Estimates for ideal, clean interfaces

[ML-estimated r²SCAN+rVV10] Sr(111) on MgB-ended MgB2(10−14) (aluminium diboride structure) (remark: this method has passed no lab check, and failed one on pairs that react): work of separation (WoS) = 1.68 J m-2